# Predictions of a model fitted to DFT for real and hypothetical materials (not first-principles results)

ML-HSE06 predicts that Ba on Cs's site in K6Cs3GaSb4 in Pn-3 (remark: further charges may be stable) has a (1+/0) charge transition level above the VBM of 1.45 eV.

ML-r2SCAN with HSE06 band edges gives Sb on Ge's site in SnGeO4 in I41md (remark: further charges may be stable) a (1+/0) charge transition level above the VBM of 3.03 eV.